Surrogate-model predictions

Pm-3m SrTiO3(100) on Pbcn Rh2S3(100) by surrogate r2SCAN+rVV10 → interfacial work of separation 0.8 J/m2
P4/mbm V3B2(201) on Fddd Sc2Te3(001) by surrogate r2SCAN+rVV10 (remark: this method failed a lab check: work of separation) → interfacial work of separation 1.8 J/m2
P42/mnm Ti2N(110) on R-3m RbSmS2(0001) by surrogate r2SCAN+rVV10 (remark: this method failed a lab check: work of separation) → interfacial work of separation 1.4 J/m2
RbSmO2(0001) with a SrMg2N2(0001) overlayer by surrogate r2SCAN+rVV10 → interfacial work of separation 0.2 J/m2
RhSi(110) with a Cu15Si4(110) overlayer by surrogate r2SCAN+rVV10 → interfacial work of separation 2.9 J/m2
ThIr5(0001) with a PrB6(111) overlayer by surrogate r2SCAN+rVV10 → interfacial work of separation 3.8 J/m2
Ta5B6(010) with a WN(0001) overlayer by surrogate r2SCAN+rVV10 → interfacial work of separation 6.8 J/m2
Ni3Se2(10-11) with an Ac(111) overlayer by surrogate r2SCAN+rVV10 → interfacial work of separation 2.3 J/m2
P63/mmc Be(10-10) on Pm-3m TiTc(111) by surrogate r2SCAN+rVV10 → interfacial work of separation 4.8 J/m2
ZrH2(112) with a NiSi(111) overlayer by surrogate r2SCAN+rVV10 → interfacial work of separation 2.9 J/m2
P-3m1 Ta2C(10-10) on C2/c SrGa4O7(110) by surrogate r2SCAN+rVV10 (remark: this method failed a lab check: work of separation) → interfacial work of separation 2.6 J/m2
ZnV2O6(001) with a BeS(110) overlayer by surrogate r2SCAN+rVV10 → interfacial work of separation 0.7 J/m2